Output of a DFT surrogate for possibly hypothetical materials (not first-principles results).

With ML-r²SCAN, we obtain for I solute in Cu at 750 K a grain boundary segregation free energy of -1.27 eV.
Calculations on C12H17ClO3 (P4mm) with ML-r²SCAN+rVV10 yield a ΔHf of -0.26 eV per atom.
Calculations on Nb0.29Zn0.28W0.28In0.15O2.07 glass with ML-r²SCAN+rVV10 (remark: a learned potential made the glass) yield an elastic modulus (E) of 60 GPa.
Calculations on amorphous Si61Zn15Ca14P10 oxide with ML-r²SCAN+rVV10 (remark: a learned potential made the glass) yield a material density of 2.73 g cm⁻³.
With ML-r²SCAN, we obtain for the (12-32) facet of Sc2MnFe3 (R-3m) a surface formation energy of 1.99 J m⁻².
Calculations on TiV2C2 (Fddd) with ML-r²SCAN yield a shear modulus G of 117 GPa.
Calculations on TaFeP (Pnma) with ML-r²SCAN yield a r2SCAN plasma frequency of 1.81 eV.
Calculations on K2O (111) with a WB2 (0001) overlayer with ML-r²SCAN+rVV10 with HSE06 band edges (remark: this method failed a lab check) yield an electron barrier height of 2.54 eV.